Machine-learning estimates, not calculations

| Compound | System | Functional | Remark | Transition level below conduction band (+3/+1) [eV] |
|---|---|---|---|---|
| monoclinic HfO2 | As replacing an O atom paired with a W atom occupying a Hf site | surrogate HSE06 | shallow levels aren't counted | 4 |